Estimates, from a fitted model

Columns: ML-estimated highest phonon frequency [cm⁻¹]; ML-estimated atomic volume Ω [Å³ per atom]; ML-estimated Debye temperature [kelvin]
Ni1 O1 Sb1: 461, 13.99, 335
H2 O3 Ti2: 1545, 8.69, 629
Cu0.95Ag0.05I: 149, 28.3, 164
C4 Na2 Pd1 Ti6 Zn6: 647, 14.07, 419
Ba8V6O19: 714, 14.53, 366
SiC0.9N0.1: 937, 10.59, 1044
Fe1 In2 Te4 (Fd-3m): 205, 32.1, 167
Cu0.22Cd0.78SeO3: 850, 14.67, 280
Fe1.72Rh0.08Ca0.4Al0.8O4: 769, 10.46, 606
Pb2La2O2S3: 513, 22.6, 219
F13 Ge2 La3: 519, 14.61, 309
R-3m Sb3Br8: 210, 34.8, 120
F4 Li1 O1 V1: 991, 12.21, 343
K2GeO3: 791, 17.18, 333
Ag1 C2 Cs1 N2 (P-31c): 2220, 26.7, 132
Eu3 Lu2 Se6: 177, 27.5, 212
Y0.1Al0.9N: 839, 11.05, 795
Bi2Si0.38Ge0.62O5: 958, 14.19, 303
K3Ba3Co4PtO11: 653, 16.07, 309
Ge3 K1 Nb1 O9: 988, 15.11, 394
EuGe5: 242, 21.3, 271
C6 Cs2 F6 Mn1 Na1: 1510, 17.16, 236
Ag1 Ba2 K1 N2 (P-31c): 581, 25.4, 184
Ni2TbSbO6: 714, 11.37, 496
Mg0.8Ca0.2O: 559, 10.28, 817
Ge6 Mn3 Si2: 350, 15.00, 406
C1 Co3 Tb1: 553, 12.40, 396
As1 Mg4 S1 Sb1: 336, 23.2, 328
Sc0.25Y0.75: 177, 30.9, 250
Rh2 Se6 Tl1: 261, 21.7, 211
Ge3 O9 Sb1 Tl1: 933, 15.31, 341
K6 S7 Sn2: 357, 30.2, 202